Output of a DFT surrogate for real and hypothetical materials:

Calculations on amorphous Fe63La23Si14 oxide with ML-r²SCAN+rVV10 (remark: a learned potential made the glass) yield a formation energy of -2.7 eV/atom.
With ML-RPBE, we obtain for the (10-11) surface of LiMo6O8 (R-3) an adsorption energy of CO calculated with the RPBE functional of -1.2 eV.
With ML-r²SCAN+rVV10, we obtain for CH3 (P21/c) a predicted band-gap energy of 6.1 eV.
Calculations on an YPd3 contact to AlN (0001) with ML-r²SCAN with HSE06 band edges (remark: this method failed a lab check) yield a barrier height ΦBn of 2.8 eV.
With ML-r²SCAN, we obtain for amorphous Hf59Mg31Ti10 oxide (remark: a learned potential made the glass) a static dielectric constant of 18.
Calculations on monoclinic sodium cobalt orthosilicate with ML-r²SCAN+U+rVV10 yield a formation energy per atom of -2.3 eV/atom.
With ML-PBE0, we obtain for W4Ru2Er4TlCsO24 (P2) (remark: without LO-TO splitting) a highest optical phonon frequency at Γ of 915 1/cm.
Calculations on a-Si0.74Al0.13La0.13Ox with ML-r²SCAN (remark: a learned potential made the glass) yield a formation energy of -3.1 eV/atom.
With ML-r²SCAN+rVV10 with HSE06 band edges, we obtain for a Ga_{Ge} center in Sc2GeTe4 (C2/m) (growth conditions giving the lowest defect formation energy) (remark: further charges may be stable) an E_form (EF at midgap) of 0.4 eV.
Calculations on VMg2N3 (C2/m) with ML-r²SCAN yield an electronic part of the relative permittivity (εel) of 11.
Calculations on a N_{Te} center in calcium monotelluride (Fm-3m) (growth conditions giving the lowest defect formation energy) with ML-r²SCAN+rVV10 with HSE06 band edges (remark: further charges may be stable) yield an E_form (EF at midgap) of 1.9 eV.
With ML-HSE06, we obtain for MoRb4SeF10 (P63mc) a predicted band-gap energy of 2.7 eV.